Machine-learning estimates, not calculations

## wurtzite gallium mononitride, nearest-neighbor Ta(Ga)–Al(Ga) pair
surrogate hybrid DFT (HSE06) results
remark: shallow levels aren't counted
charge-state transition level (0/+) referenced to the VBM: 2.98 eV

## wurtzite zinc monoxide, nearest-neighbor Y(Zn)–C(O) pair
ML-estimated hybrid DFT (HSE06) results
remark: shallow levels aren't counted
charge-state transition level (+/2+) referenced to the VBM: 0.56 eV

## monoclinic ZrO2 in P21/c, Ba on Zr's site next to Na on Zr's site
ML-estimated hybrid DFT (HSE06) results
remark: shallow levels aren't counted
charge-state transition level (-/0) referenced to the VBM: 0.84 eV

## alpha-quartz SiO2 in P3221, As on O's site next to F on O's site
ML-predicted hybrid DFT (HSE06) results
remark: shallow levels aren't counted
charge-state transition level (+/2+) referenced to the VBM: 1.48 eV